Estimates for ideal, clean interfaces

Crystal & Method & Remark & Result \\
\hline
CoGa (110) on top of Pr$_{2}$O$_{2}$Se (0001) & ML-predicted r²SCAN+rVV10 & this method failed a lab check: work of separation & interface separation energy 1 J/m2 \\
Im-3m Mo(110) on Pnma LaAsTe(001) & ML-predicted r²SCAN+rVV10 & this method failed a lab check: work of separation & interface separation energy 1.9 J/m2 \\
Au (100) on top of AgCuS (010) & ML-predicted r²SCAN+rVV10 & this method failed a lab check: work of separation & interface separation energy 1.3 J/m2 \\
Pd (001)/Mo-terminated Mo$_{2}$B (001) & ML-predicted r²SCAN+rVV10 & this method has passed no lab check, and failed one on pairs that react & work of interfacial separation per unit area 5.3 J/m2 \\
R-3 BaSnF6(11-20) on I4/mmm Na2HgO2(001) & ML-predicted r²SCAN+rVV10 & - & interface separation energy 0.4 J/m2 \\
ZnGeP$_{2}$ (100) on top of KF (100) & ML-predicted r²SCAN+rVV10 & - & interface separation energy 0.2 J/m2 \\
Ag (100) on top of PbF$_{2}$ (110) & ML-predicted r²SCAN+rVV10 & this method failed a lab check: work of separation & interface separation energy 0.5 J/m2 \\
CaAg (111) on top of NdZn (110) & ML-predicted r²SCAN+rVV10 & - & interface separation energy 1.6 J/m2 \\
P4/mmm NbRu(101) on P-4m2 InGaSb2(100) [zincblende (110)] & ML-predicted r²SCAN+rVV10 & this method failed a lab check: work of separation & interface separation energy 2.3 J/m2 \\
TiW (100) [bcc (100)] on top of Pb (100) & ML-predicted r²SCAN+rVV10 & - & interface separation energy 2.2 J/m2 \\
Pm-3m YPt3(110) on Pnma TiSi(001) & ML-predicted r²SCAN+rVV10 & - & interface separation energy 4.3 J/m2 \\
ZnPtF$_{6}$ (01$\bar{1}$2) on top of SnNb$_{2}$O$_{6}$ (100) & ML-predicted r²SCAN+rVV10 & - & interface separation energy 0.4 J/m2 \\
YN (100) on top of Ca$_{3}$PN (100) & ML-predicted r²SCAN+rVV10 & - & interface separation energy 1 J/m2 \\
CuInO$_{2}$ (11$\bar{2}$0) on top of SrS$_{2}$ (112) & ML-predicted r²SCAN+rVV10 & - & interface separation energy 1 J/m2 \\
P-3m1 NiTe2(0001) on Fm-3m Th(111) & ML-predicted r²SCAN+rVV10 & - & interface separation energy 2 J/m2 \\
Pm-3n W(110) on P63/mmc Ti(10-11) & ML-predicted r²SCAN+rVV10 & - & interface separation energy 5.4 J/m2 \\